Estimates, from a fitted model

# ML-estimated formation enthalpy [eV per atom]; ML-estimated Debye temperature [K]
Hf₀.₉Ni₀.₁Te₀.₉: -0.86 221
SiAg₈Se₆: -0.23 151
NaZnN: -0.23 461
zinc hydride: 0.04 326
K₁₄W₂N₈O: -0.50 238
GdO2 (Fm-3m): -3.21 406
Rb₄Mg₂SnF₁₀: -3.17 302
Se2Sr (C2/c): -1.53 229
V₄ZnO₁₁: -2.31 456
NaN: -0.09 387
Cu₃Te₂: -0.13 212
triclinic B₃VS₇ (P1̄, no. 2): -0.62 264
Ag₂I₁₁P₃: -0.17 109
tetragonal PrOF (P4/nmm, no. 129): -4.15 383
Er₀.₅Sc₀.₅Ag₄: -0.20 232
Re₄Tc₈O₉: -0.96 421
Ta₄TiAg₂O₁₃: -2.67 390
SrMg(CO3)2: -2.43 492
Ba₃O: -1.36 98.7
cubic Co₀.₄Ni₀.₆As₂.₉₂ (Im3̄, no. 204): -0.21 357
GeAl2O4: -2.82 518
strontium lutetium oxide: -3.66 388
orthorhombic Li₃MoNO₃ (Pmn2₁, no. 31): -1.88 440
BaWO3: -2.59 410